Machine-learning estimates, not calculations

Q: What does surrogate HSE give for the complex formed by a Zn-for-Y substitution and K in an interstitial position in C-type Y2O3?
A: The pairing energy for Zn_Y′ + K_i^• ⇌ (Zn_Y–K_i)^× (isolated defects minus complex) is 0.94 eV.

Q: What does estimated HSE give for Cl on O's site next to Mg on Al's site in rhombohedral LaAlO3 (R-3c)?
A: The pairing energy for Cl_O^• + Mg_Al′ ⇌ (Cl_O–Mg_Al)^× (isolated defects minus complex) is 0.42 eV.